At the ML-r2SCAN+rVV10 level, rhombohedral Ni5 Se2 Si1 in #160 shows an elastic constant (C12) of 61 GPa. According to ML-DFT-r2SCAN, rhombohedral Ag2 Br1 H1 Ir1 La4 Si3 in #160 has a largest atomic moment of 0.102 μB. At the ML-DFT-r2SCAN level, orthorhombic Nb1 O3 Sc1 in #29 (at a temperature of 300 K) shows a four phonon percent of heat carrying phonons scattering of 2.64. According to ML-DFT-r2SCAN, Zr2NbFe in P4mm has a cohesive energy with spin-orbit coupling of 5.48 eV/atom. According to ML-r2SCAN+rVV10 with HSE06 band edges, tetragonal GeO₂(101)/rhombohedral MoS₂(0001) has a conduction offset (film less substrate) of -0.50 eV. According to ML-DFT-r2SCAN, rhombohedral C3 Pt2 Sc1 Ti4 in #166 has a reflectance (450 nm) of 46.7 %. According to ML-r2SCAN+rVV10, rhombohedral As2 Ca1 Zr1 in #166 has a rms Fermi velocity of 5.75 ×10⁵ m/s. At the ML-r2SCAN+rVV10 level, tetragonal Ag1 Nd1 Te2 in #113 (remark: 4f moments left out) shows a net magnetic moment of 0.000 μB/atom. According to ML-r2SCAN, against HSE06's band edges, a Tm interstitial defect (Tmᵢ) in monoclinic LuNbO₄ (lutetium orthoniobate) in #15 (remark: 4f levels left out) has a defect's deepest level, from the nearer band edge of 1.79 eV. According to ML-DFT-r2SCAN, orthorhombic Co1 Ir1 Mn1 Mo1 in #47 has a magnetisation of 0.516 T. At the ML-DFT-r2SCAN level, orthorhombic C1 Ga3 N3 Si1 in #31 shows an electronic polarisability of 12.9 Å³ per formula unit. At the ML-DFT-r2SCAN level, rhombohedral Hf1 Ni1 Pt3 S1 Se3 in #155 shows a lead of parallel spins over the best other order of -6 meV per magnetic atom.